ML-r2SCAN predicts that monoclinic Ta$_{2}$Sn$_{3}$Zn$_{2}$O$_{13}$ [P2$_{1}$/c, no. 14] has an effective mass of holes of 3.7 m0.

ML-r2SCAN predicts that Mo and Ni on each other's sites in MoNi7 [P-6m2] (charge: 0) has a formation energy of a close antisite pair of 0.62 eV.

ML-r2SCAN predicts that the (013) facet of orthorhombic AlPtPd [Pnma, no. 62] has a meta-GGA (r2SCAN) adsorption energy for *F of -1.22 eV.

ML-r2SCAN+rVV10 gives trigonal Fe$_{3}$SeF$_{7}$ [P3m1, no. 156] a conduction-band effective mass of 16.8 m0.

ML-r2SCAN+rVV10 with HSE06 band edges gives MgO(100) covered by As(0001) (remark: this method failed a lab check) an electron injection barrier of 4.69 eV.

ML-r2SCAN with HSE06's shift predicts that a-Ag$_{39}$As$_{18}$Sb$_{26}$Te$_{17}$ (remark: a learned potential made the glass; this method failed a lab check) has an estimated Tauc gap energy E$_{T}$ of 0.46 eV.

ML-r2SCAN gives SiO$_{2}$/HfO$_{2}$ (amorphous, oxide dipole layer with Sr/Sm = 50/50) (remark: a learned potential made the glass; this method failed a lab check; the HfO2 is largely crystalline) a ΔV$_{T}$ of -0.880 V.

ML-r2SCAN+rVV10 predicts that orthorhombic HfBaSe$_{3}$ [Pnma, no. 62] (temperature: 300) has an average lattice thermal conductivity κ$_{L}$ at room temperature without isotope scattering (Boltzmann transport equation, r2SCAN) of 1.51 W/m·K.

ML-r2SCAN predicts that cubic Fe$_{4}$MnTe$_{4}$ [Im$\bar{3}$m, no. 229] has a formation energy of -0.01 eV/atom.

ML-r2SCAN with HSE06 band edges gives Si vacancy in Ca2Si7O16 [P-4b2] (in the growth that favours it most) (remark: further charges may be stable) a defect formation enthalpy with the Fermi energy at midgap of 4.89 eV.

ML-r2SCAN predicts that the (103) facet of orthorhombic PtAg$_{3}$Ca$_{4}$ [Pmm2, no. 25] has an E$_{surf}$ of 0.70 J/m2.

ML-HSE06 gives Fr2Pa2I3Cl9 [P21] an estimated band gap of 2.68 eV.

ML-r2SCAN on a learned potential's paths gives interstitial Si (Si$_{i}$) diffusion in orthorhombic Ta$_{2}$SiO$_{7}$ [Cccm, no. 66] (ion charge: 3, path: the easiest) a barrier height for migration of 2.01 eV.

ML-r2SCAN predicts that rhombohedral Sc$_{2}$Ca$_{2}$O$_{5}$ [R$\bar{3}$m, no. 166] has a conduction-band effective mass of 1.15 m0.

ML-HSE06 predicts that the (010) facet of triclinic K$_{2}$Se$_{2}$O$_{8}$ [P$\bar{1}$, no. 2] (from the bulk band edges) has an ionisation energy of 8.27 eV.

ML-r2SCAN+rVV10 with HSE06 band edges predicts that Cd(0001) deposited on Si$_{3}$N$_{4}$(10$\bar{1}$0) (β-silicon nitride structure) has an electron injection barrier of 3.47 eV.

ML-r2SCAN+rVV10 predicts that NaCeAg5Cl10F2 [P4/mmm] has an estimated band gap of 0.00 eV.

an ML model of a dielectric-dependent hybrid+SOC gives β-Al1.5In0.5O3/β-Al1.25In0.25Ga0.5O3 on β-In0.25Ga1.75O3(010) (remark: this method failed a lab check) a band offset CBM(second layer) − CBM(first layer) of -0.10 eV.

ML-r2SCAN predicts that amorphous Y67Hf25Si8 oxynitride with 50% N (remark: a learned potential made the glass) has an ε(0) of 21.0.

ML-r2SCAN gives V$_{B}$ (q = 0) in orthorhombic CoB$_{2}$ [Cmce, no. 64] (B-rich regime) a formation energy of 0.41 eV.

ML-r2SCAN predicts that VGa3 [P6/mmm] has a modulus of rigidity (G) of 80 GPa.

ML-r2SCAN+rVV10 predicts that rhombohedral Sn$_{3}$Zn$_{6}$Te$_{2}$Br$_{2}$O$_{6}$ [R3m, no. 160] has a modulus of rigidity (G) of 17.6 GPa.

ML-r2SCAN gives Pt as a dilute alloying solute in tetragonal Pd [I4/mmm, no. 139] an E$_{sol}$ relative to the pure solute element of -0.08 eV.

an ML model of a learned potential predicts that amorphous Sb53Ta29Y10Ti8 oxide has a mass per unit volume of 5.25 g/cc.